Rough figures, taken from calculations and perturbed at random

approximate HSE06 gives Li on Ga's site next to Li on Ga's site in wurtzite GaN (remark: the host may rearrange around Li_Ga–Li_Ga(0)) a binding energy (positive if they attract) (Li_Ga(0) + Li_Ga(0) → Li_Ga–Li_Ga(0)) of 1.32 eV.
approximate HSE06 predicts that the Sr_Hf-V_O complex in HfZrO4 [Pc] (an ordered alloy) has a neutral-state association energy of 7.21 eV.
approximate HSE06 gives a complex of substitutional Li on the Zn site and one W atom in place of a host In atom at nearest-neighbour separation in InGaZnO4 [P2/m] (an ordered alloy) an energy gain upon Li_Zn(-1) + W_In(+1) → Li_Zn–W_In(0) of 0.53 eV.
approximate HSE06 predicts that a complex of Nb replacing a Hf atom and substitutional Sr on the Hf sublattice in monoclinic HfO2 has a binding energy (positive if they attract) (Nb_Hf(0) + Sr_Hf(-2) → Nb_Hf–Sr_Hf(-2)) of 0.31 eV.
approximate HSE06 gives La occupying one Al site with Zn occupying one Al site as its nearest neighbour in alpha-Al2O3 an energy lowering upon pairing, La_Al(+1) + Zn_Al(0) → La_Al–Zn_Al(+1) of 0.84 eV.
approximate HSE06 predicts that a complex of In replacing a Sn atom and N in place of one O atom in rutile SnO2 [P42/mnm] has a binding energy (attraction positive) for In_Sn(-1) + N_O(0) → In_Sn–N_O(-1) of 0.12 eV.
approximate HSE06 predicts that a complex of a Sn atom occupying a Si site and a vacant Si site in α-quartz SiO2 (remark: Sn_Si–v_Si(-4) may not be converged; Sn_Si–v_Si can rearrange into a lower defect; v_Si(-4) may not be converged) has a fixed-charge binding energy for Sn_Si(0) + v_Si(-4) → Sn_Si–v_Si(-4) of 2.69 eV.
approximate HSE06 predicts that N substituting for O directly beside substitutional Hf on the Al site in rhombohedral LaAlO3 has a Fermi-level-dependent binding energy at the conduction band's bottom of 0.7 eV.
approximate HSE06 gives a vacancy left by a missing O atom paired with Al substituting for La at nearest-neighbour distance in hexagonal La2O3 [P-3m1] a charge-neutral pair binding energy of 0.32 eV.
approximate HSE06 gives substitutional P on the Se site paired with Cl occupying one Se site at nearest-neighbour distance in bulk 2H-WSe2 a binding energy (positive if they attract) (between neutral defects) of 1.82 eV.
approximate HSE06 predicts that a complex of B replacing a Ge atom and an O_i interstitial in diamond-cubic Ge [Fd-3m] has a binding energy for B_Ge(-1) + O_i(0) → B_Ge–O_i(-1) of 1.03 eV.
approximate HSE06 gives Cd on Ga's site next to O on P's site in zinc-blende GaP [F-43m] a pair binding energy at total charge 0 of 1.36 eV.
approximate HSE06 gives a Mg atom occupying a Si site next to P substituting for C in 4H-SiC a neutral-state association energy of 3.05 eV.
approximate HSE06 predicts that the Ga_Ge-Ga_Ge pair in rutile GeO2 has a binding energy (attraction positive) for Ga_Ge(-1) + Ga_Ge(-1) → Ga_Ge–Ga_Ge(-2) of -0.21 eV.
approximate HSE06 gives O on N's site next to Zr on Al's site in wurtzite AlN a binding energy (positive if they attract) (O_N(-1) + Zr_Al(-1) → O_N–Zr_Al(-2)) of 1.62 eV.
approximate HSE06 predicts that an extra H atom between lattice sites and the Si_B substitutional defect side by side in h-BN has a binding energy for all-neutral constituents of 3.88 eV.
approximate HSE06 predicts that the nearest-neighbour configuration of an interstitial Li atom and substitutional Sn on the Si site in diamond cubic Si [Fd-3m] has a binding energy in the neutral charge state of -0.13 eV.
approximate HSE06 gives substitutional W on the Mo site in the first coordination shell of O at a site normally held by S in bulk 2H-MoS2 a binding energy (positive if they attract) (Fermi level at mid-gap) of 0.21 eV.
approximate HSE06 gives a nearest-neighbor pair of Li in place of one Mg atom and Ga in place of one Mg atom in periclase (MgO) a fixed-charge binding energy (q = -2) of -0.3 eV.
approximate HSE06 predicts that the Al-on-Y substitution next to F substituting for O in bixbyite Y2O3 has a binding energy for all-neutral constituents of 0.28 eV.
approximate HSE06 gives Be on Ga's site next to Hf on Ga's site in beta-Ga2O3 [C2/m] a binding energy of the pair in charge state 0 of 0.54 eV.
approximate HSE06 predicts that Y on Hf's site next to a vacancy of O in hafnon, HfSiO4 has a pair binding energy at total charge -2 of -0.54 eV.
approximate HSE06 predicts that B in place of one Si atom paired with Hf substituting for Si in β-Si3N4 has a binding energy (positive if they attract) (between neutral defects) of 0 eV.